Approximate values from a learned model for known or invented materials.

* Sc3Co2Si3 (Cmcm): ML-r2SCAN largest phonon DOS gap 15 cm-1